Estimated by a model fitted to DFT

crystal; symmetry; system; method; result
quartz-type GeO2; -; La_Ge-Si_Ge pair; ML-estimated HSE06; binding energy, neutral complex from neutral partners 0.46 eV
3C-SiC; F-43m; nearest-neighbour configuration of F substituting for C and substitutional Be on the Si site; estimated HSE06; binding energy of the complex formed via Be_Si(-1) + F_C(+1) → Be_Si–F_C(0) 3.28 eV
wurtzite BeO; -; Se_O substitution paired with a K atom at an interstitial site; surrogate HSE06; E_B (neutral) 0.88 eV
monoclinic HfO2; P21/c; substitutional arsenic on the hafnium sublattice paired with a Te_O substitution; estimated HSE06; binding energy, neutral complex from neutral partners 1.49 eV